- Mn10Ti2Be4HgSi8Te4 (space group C2/m): ML-r2SCAN+rVV10 shear modulus 30 GPa
- amorphous Si55Sc23Y22 oxynitride with 30% N: ML-DFT (r2SCAN) (remark: a learned potential made the glass) estimated energy gap including band tails 3.4 eV
- BeB6Pt4Se6S7 (space group P2_1/m): ML-r2SCAN+rVV10 isotope-pure κph at T = 300 K, averaged over directions (BTE, r2SCAN) 17 W/m-K
- R-3m Bi4Se3(0001) on P-3m1 CaCd2P2(10-11): ML-r2SCAN+rVV10 (remark: this method failed a lab check) work of interfacial separation 0.4 J/m2